Surrogate-model predictions for known or invented materials:

Calculations on NH4CuWS4 (#1) with ML-r2SCAN with spin–orbit coupling yield a spin-orbit-induced spin splitting in the conduction band of 9.2 meV.
Calculations on Rb2Na3TlO4 (Pnnm) with ML-r2SCAN with spin–orbit coupling yield a spin-orbit-induced spin splitting in the conduction band of 0.0 meV.
With ML-r2SCAN with spin–orbit coupling, we obtain for Tl5PaO6 (C2/m) a spin-orbit-induced spin splitting in the conduction band of 0.0 meV.
Calculations on Na2MgSe2 (#72) with ML-r2SCAN with spin–orbit coupling yield a spin-orbit-induced spin splitting in the conduction band of 0.0 meV.